Learned estimates of DFT results for materials that may not exist (not simulated directly):

According to ML-r²SCAN, Ba2MgZn3Sn4 [#124] has a C13 of 30 GPa.
According to ML-r2SCAN+U, Ba8SrMg3Te4O24 [P-1] has a C13 of 62 GPa.
At the ML-r²SCAN level, HoCr4Ga8 [#139] shows a C13 of 44 GPa.
At the ML-r2SCAN+rVV10 level, Ru4H4Br2CuMg8O6 [#14] shows a C13 of 44 GPa.
According to ML-r2SCAN+U, SrScF5 [#15] has a C13 of 61 GPa.
At the ML-r²SCAN level, MnCo9Si2 [#123] shows a C13 of 166 GPa.
According to ML-r²SCAN, ScHf2AlC [#123] has a C13 of 57 GPa.
According to ML-r²SCAN, Al3Ga5 [#187] has a C13 of 58 GPa.
According to ML-r²SCAN, potassium zinc phosphate [#4] has a C13 of 31 GPa.
At the ML-r²SCAN level, YAs2Al2Sb [#123] shows a C13 of 34 GPa.
At the ML-r²SCAN level, RhPdP [#129] shows a C13 of 151 GPa.
According to ML-r²SCAN, BaMg2Zn2Ag3 [#10] has a C13 of 32 GPa.